Compound, Theory, Remark, n-type Schottky barrier height [eV]
V₂Ga₅/AlGaN₂ (101̄0), ML-r²SCAN with HSE06 band edges, this method failed a lab check, 1.66
NbGe₂/SiGe (001), ML-r²SCAN with HSE06 band edges, this method failed a lab check, 0.68
Nb₃In/GaN (0001̄), ML-r²SCAN with HSE06 band edges, this method failed a lab check, 0.76
MoAl₅/GaAs (001), ML-r²SCAN with HSE06 band edges, this method failed a lab check, 0.49
Mo₈P₅/AlGaAs₂ (001), ML-r²SCAN with HSE06 band edges, this method failed a lab check, 0.97
Ti₃Sb/InGaP₂ (110), ML-r²SCAN with HSE06 band edges, this method failed a lab check, 0.78
WIr₃/CdTe (001), ML-r²SCAN with HSE06 band edges, this method failed a lab check, 0.59
IrGa/InGaP₂ (001), ML-r²SCAN with HSE06 band edges, this method failed a lab check, 0.82
PtSn2 on GaN(000-1), ML-r²SCAN with HSE06 band edges, this method failed a lab check, 1.56
IrSn₂/GaAs (001), ML-r²SCAN with HSE06 band edges, this method failed a lab check, 0.76
Zr₅Pb₃/O-terminated diamond (110), ML-r²SCAN with HSE06 band edges, this method failed a lab check, 3.21
Ti₃Ga/4H-SiC (0001̄), ML-r²SCAN with HSE06 band edges, this method failed a lab check, 0.67
"NiP/Si (111), with Ga segregation", ML-r²SCAN with HSE06 band edges, this method failed a lab check, 0.61
TiSb2 on AlGaAs2(001), ML-r²SCAN with HSE06 band edges, this method failed a lab check, 0.90
CaAu₅/6H-SiC (0001̄), ML-r²SCAN with HSE06 band edges, this method failed a lab check, 0.94
Ca₂N/InP (001), ML-r²SCAN with HSE06 band edges, this method failed a lab check, 0.06
TaNi₂Ga/ZnS (001), ML-r²SCAN with HSE06 band edges, this method failed a lab check, 1.25
RhSn/InAlAs₂ (001), ML-r²SCAN with HSE06 band edges, this method failed a lab check, 0.59
Ni₃Si/BP (110), ML-r²SCAN with HSE06 band edges, this method failed a lab check, 1.32
Ni₂B/β-Ga₂O₃ (100), ML-r²SCAN with HSE06 band edges, this method failed a lab check, 0.35
ZrN/SiGe (110), ML-r²SCAN with HSE06 band edges, this method failed a lab check, 0.75
FeAl/4H-SiC (0001̄), ML-r²SCAN with HSE06 band edges, this method failed a lab check, 1.44
WP₂/Cd₂SeTe (001), ML-r²SCAN with HSE06 band edges, this method failed a lab check, 0.16
YPb₃/Si (001), ML-r²SCAN with HSE06 band edges, this method failed a lab check, 0.16
ZrAs on GaP(001), ML-r²SCAN with HSE06 band edges, this method failed a lab check, 1.04
Rh₂P/H-terminated diamond (110), ML-r²SCAN with HSE06 band edges, this method failed a lab check, 4.91
TiTe/GaAs (110), ML-r²SCAN with HSE06 band edges, this method failed a lab check, 0.57
YNi/Si (111), ML-r²SCAN with HSE06 band edges, this method failed a lab check, 0.35
WIr on AlGaN2(0001), ML-r²SCAN with HSE06 band edges, this method failed a lab check, 2.12
Nb₃Ir/α-Ga₂O₃ (0001), ML-r²SCAN with HSE06 band edges, this method failed a lab check, 0.41
Hf₂Pd/ZnTe (001), ML-r²SCAN with HSE06 band edges, this method failed a lab check, 1.16
Zn/4H-SiC (0001), ML-r²SCAN with HSE06 band edges, this method failed a lab check, 1.43